Estimates for ideal, clean interfaces

P21/c SrNb2O6(010) on F-43m GaP(110)
functional: ML-predicted r2SCAN+rVV10
W_sep: 0.49 J/m^2

P-1 HfZrO4(001) [baddeleyite (001)] on Fm-3m LiCl(100)
functional: ML-predicted r2SCAN+rVV10
W_sep: 1.14 J/m^2

Y₄C₅(100) on hexagonal ZnS(101̄0) [4H polytype]
functional: ML-predicted r2SCAN+rVV10
remark: this method failed a lab check: work of separation
W_sep: 1.81 J/m^2

Pnma SrSnO3(001) on Fm-3m PbS(110)
functional: ML-predicted r2SCAN+rVV10
W_sep: 1.13 J/m^2

Ta₂C(0001) on cubic ZrO₂(111)
functional: ML-predicted r2SCAN+rVV10
remark: this method failed a lab check: work of separation
W_sep: 2.23 J/m^2

Pnnm NiSb2(010) on I4/mmm MoSi2(101)
functional: ML-predicted r2SCAN+rVV10
W_sep: 1.78 J/m^2

NaCl(100) on rhombohedral LaAlO₃(011̄2)
functional: ML-predicted r2SCAN+rVV10
W_sep: 0.64 J/m^2

TaN-terminated TaN(101̄1) (tungsten carbide structure)/Sc(0001) interface
functional: ML-predicted r2SCAN+rVV10
remark: this method has passed no lab check, and failed one on pairs that react
W_sep: 4.17 J/m^2

VC(001) (rock salt type)/Rh(111) interface
functional: ML-predicted r2SCAN+rVV10
remark: this method has passed no lab check, and failed one on pairs that react
W_sep: 3.5 J/m^2

VB₂(101̄2) on WB(001)
functional: ML-predicted r2SCAN+rVV10
W_sep: 4.71 J/m^2

BaMg₂Sb₂(0001) on GaAs(100)
functional: ML-predicted r2SCAN+rVV10
W_sep: 0.89 J/m^2

PdAs₂(100) on PrCd(100)
functional: ML-predicted r2SCAN+rVV10
W_sep: 2.77 J/m^2

I-4 Ni3P(110) on Cmcm YSi(010)
functional: ML-predicted r2SCAN+rVV10
W_sep: 2.67 J/m^2

P63/mmc CrSb(10-10) on Fm-3m Ir(110)
functional: ML-predicted r2SCAN+rVV10
W_sep: 3.72 J/m^2

GaS(0001) on MgSiAs₂(100)
functional: ML-predicted r2SCAN+rVV10
W_sep: 0.32 J/m^2

Ti₂C(111) on Ba₄Ta₂O₉(0001)
functional: ML-predicted r2SCAN+rVV10
remark: this method failed a lab check: work of separation
W_sep: 0.76 J/m^2

hexagonal Co(0001) on GeS(100)
functional: ML-predicted r2SCAN+rVV10
remark: this method failed a lab check: work of separation
W_sep: 1.53 J/m^2

CaWO₄(001) on K₃OI(100)
functional: ML-predicted r2SCAN+rVV10
W_sep: 1.2 J/m^2

TiSi₂(010) (C49 structure)/Ca(001) interface
functional: ML-predicted r2SCAN+rVV10
remark: this method has passed no lab check, and failed one on pairs that react
W_sep: 2.08 J/m^2

Ama2 Sr2SnS4(100) on Cc Cu2SiS3(010)
functional: ML-predicted r2SCAN+rVV10
W_sep: 0.45 J/m^2

Pd₇Se₂(001) on YbIn(100)
functional: ML-predicted r2SCAN+rVV10
W_sep: 3.28 J/m^2

Pr(0001) on YScO₃(001)
functional: ML-predicted r2SCAN+rVV10
remark: this method failed a lab check: work of separation
W_sep: 1.44 J/m^2

ScPt₃(100) on tetragonal HfO₂(100)
functional: ML-predicted r2SCAN+rVV10
remark: this method failed a lab check: work of separation
W_sep: 1.81 J/m^2

CoAl(110) on Si2N2O(110) (sinoite structure)
functional: ML-predicted r2SCAN+rVV10
remark: this method failed its lab check
W_sep: 1.91 J/m^2